Surrogate-model predictions

compound & space group & system & method & migration barrier [eV] \\
\hline
bixbyite Sc$_2$O$_3$ & - & interstitial Sb (Sb$_\text{i}$) diffusion, 1+ charge state & estimated HSE06 hybrid DFT & 1.18 \\
tetragonal SnO & - & S–vacancy pair moving on the O sublattice, 2+ charge state & surrogate r2SCAN meta-GGA & 1.38 \\
3C-SiC & - & Mo–vacancy pair moving on the Si sublattice, 1+ charge state & ML-estimated r2SCAN meta-GGA & 5.62 \\
AlN & - & interstitial Cd (Cd$_\text{i}$) diffusion, neutral charge state & ML-estimated r2SCAN meta-GGA & 0.85 \\
WC-type TaN & - & Ti–vacancy pair moving on the N sublattice & ML-r2SCAN meta-GGA & 4.79 \\
Si & Fd-3m & Ru migration by the interstitial mechanism, diamond-cubic, charge +2 & ML-r2SCAN meta-GGA & 1.26 \\
Al2O3 & R-3c & I migration by the interstitial mechanism, corundum, charge +1 & surrogate HSE06 hybrid DFT & 1.64 \\
ordered zinc-blende SiGe & - & interstitial Co (Co$_\text{i}$) diffusion, neutral charge state & estimated HSE06 hybrid DFT & 0.37 \\
SrTiO3 & I4/mcm & As migration by the interstitial mechanism, tetragonal, charge +1 & ML-r2SCAN meta-GGA & 0.99 \\
AlAs & - & interstitial O (O$_\text{i}$) diffusion, neutral charge state & ML-predicted r2SCAN meta-GGA & 2.1 \\
anatase TiO$_2$ & - & Ta–vacancy pair moving on the Ti sublattice, 3- charge state & surrogate r2SCAN meta-GGA & 2.77 \\
MgO & - & Ag–vacancy pair moving on the Mg sublattice, 3- charge state & surrogate r2SCAN meta-GGA & 1.98 \\